Formula, Symmetry, System, Theory, Remark, Result
Ni2Al2O5, P-1, "neutral Al vacancy, Al-rich", ML-DFT (r2SCAN), -, E_form 10.2 eV
NbNi7As2, P-3m1, -, ML-hybrid DFT (HSE06), -, estimated band gap 0.0 eV
AuAsO₄, "C2/c, #15", N dopant on an O site (NO), ML-hybrid DFT (HSE06), further charges may be stable, (+/0) defect level above the top of the valence band 0.7 eV
Mg₃Ru₄Sn₂, "C2/m, #12", -, ML-DFT (r2SCAN), -, ΔH_f -0.1 eV atom⁻¹
NbPd₃ in contact with AlGaAs₂ (001), -, -, ML-DFT (r2SCAN), -, interfacial energy per unit area (γ_int) 0.6 J/m²
Cr₂AlC (0001)/hexagonal CuAlO₂ (101̄0) interface, -, -, ML-r2SCAN+rVV10 with HSE06 band edges, this method failed a lab check, n-type Schottky barrier 1.6 eV
K₅PtAuO₂, "P4/mmm, #123", -, ML-DFT (r2SCAN), -, static k value 11
Ag₂AlMg₂ScTe₂O₁₂, "I4₁/acd, #142", temperature: 300, ML-DFT (r2SCAN), -, mean κ_lat at 300 K with no phonon–isotope scattering (r2SCAN phonon BTE) 2.4 W m⁻¹ K⁻¹